1. TaB2 on ZnS(110): ML-r²SCAN interfacial energy per unit area (γ_int) 0.95 J/m2